Machine-learning estimates, not calculations

4H-SiC, Sn on Si's site next to interstitial H by estimated HSE06 (remark: shallow levels aren't counted) => transition level above valence band (+1/-1) 1.81 eV
h-BN, nearest-neighbour configuration of the Ti-on-B substitution and the Cu_i defect by surrogate HSE06 (remark: shallow levels aren't counted) => transition level above valence band (+2/+1) 1.6 eV
m-HfO2, manganese atom occupying a hafnium site next to an O_i interstitial by ML-HSE06 (remark: shallow levels aren't counted) => -1/-3 charge-state transition energy above the VBM 2.7 eV
2H-AlN, C_Al-In_Al complex by ML-HSE06 (remark: shallow levels aren't counted) => transition level above valence band (+1/0) 3.95 eV
diamond cubic Si (Fd-3m), Na at an interstitial site in the first coordination shell of an interstitial Mn atom by ML-estimated HSE06 (remark: shallow levels aren't counted) => +1/0 thermodynamic level (from VBM) 1.06 eV